Surrogate-model predictions for possibly hypothetical materials (not simulated directly):

| Compound | Method | Schottky barrier height for electrons [eV] |
|---|---|---|
| CuPd(110) on BeO(10−10) (wurtzite structure) | ML-r2SCAN+rVV10 with HSE06 band edges | 5.64 |